Properties predicted by machine learning for materials that may not exist (not simulated directly).

Calculations on Na_Sr in Sr3SnTe4 (space group Cmmm) with an ML model of the study of a defect (r2SCAN, against HSE06's band edges, with one trapped carrier's self-interaction removed) (remark: further charges may be stable) yield a defect's formation energy in mid-gap, under the growth that favours it of -0.36 eV.

Calculations on Zr0.51Te0.49Ox glass with ML-r2SCAN+rVV10 (remark: a learned potential made the glass) yield a Young's modulus of 68 GPa.

Calculations on a TaC/GaN(0001) stack with ML-r²SCAN yield an interface energy of -0.16 J/m².

With ML-r²SCAN, we obtain for v_Gd^0 in YGdHf2O7 (space group Imma) (Gd-rich growth conditions) a formation energy of 12.58 eV.

With ML-PBEsol, we obtain for Sr2IrPt3Al4 (space group P-4m2) a shear modulus of 40.5 GPa.

With ML-r2SCAN+rVV10, we obtain for Ge0.46Ta0.33Te0.21 glass (remark: a learned potential made the glass) a formation energy of -0.04 eV/atom.

With ML-HSE06, we obtain for FeSi2(131) (space group Fmm2) (from the bulk band edges) an ionization potential of 5.18 eV.

With ML-r2SCAN+rVV10, we obtain for In2SiS5 (space group P1) an electron effective mass of 0.35 m_e.